Machine-learning estimates, not calculations

HfZrO4 (space group Pc, monoclinic), W-La pair (WZr–LaHf), an ordered alloy by ML-estimated HSE06 hybrid DFT (remark: shallow levels aren't counted) -> trap level E_t − E_v (+/2+) 0.42 eV
fluorite CaF2, Se-Lu pair (SeF–LuCa) by surrogate HSE06 hybrid DFT (remark: shallow levels aren't counted) -> trap level E_t − E_v (2-/0) 9.21 eV
monoclinic HfO2, Cu-F pair (Cu_i–F_O) by ML-estimated HSE06 hybrid DFT (remark: shallow levels aren't counted) -> trap level E_t − E_v (0/2+) 4.49 eV
4H-SiC, Y-P pair (YC–PC) by ML-predicted HSE06 hybrid DFT (remark: shallow levels aren't counted) -> trap level E_t − E_v (2+/3+) 0.39 eV
diamond cubic Si (space group Fd-3m, cubic), Li-Cr pair (Li_i–Cr_i) by estimated HSE06 hybrid DFT (remark: shallow levels aren't counted) -> trap level E_t − E_v (+/2+) 0.63 eV
monoclinic ZrO2 (space group P2_1/c, monoclinic), Si-Ge pair (SiO–GeZr) by ML-estimated HSE06 hybrid DFT (remark: shallow levels aren't counted) -> trap level E_t − E_v (0/2+) 3.26 eV
wurtzite AlN (space group P63mc), Ga on Al's site next to Se on N's site by estimated HSE06 hybrid DFT (remark: shallow levels aren't counted) -> trap level E_t − E_v (+/3+) 0.08 eV
HfSiO4 (space group I41/amd), Ti on Hf's site next to interstitial Fe by ML-predicted HSE06 hybrid DFT (remark: shallow levels aren't counted) -> trap level E_t − E_v (+/2+) 2.57 eV
zinc-blende GaAs, Ti-P pair (TiGa–PGa) by ML-predicted HSE06 hybrid DFT (remark: shallow levels aren't counted) -> trap level E_t − E_v (0/+) 0.91 eV
wurtzite ZnO, P-Ge pair (PO–GeZn) by estimated HSE06 hybrid DFT (remark: shallow levels aren't counted) -> trap level E_t − E_v (+/2+) 0.35 eV
beta-Si3N4 (space group P6_3/m, hexagonal), C-C pair (CSi–CN) by ML-HSE06 hybrid DFT (remark: shallow levels aren't counted) -> trap level E_t − E_v (+/2+) 0.46 eV
beta-Ga2O3 (space group C2/m), Ga on O's site next to Ta on Ga's site by ML-HSE06 hybrid DFT (remark: shallow levels aren't counted) -> trap level E_t − E_v (-/0) 3.93 eV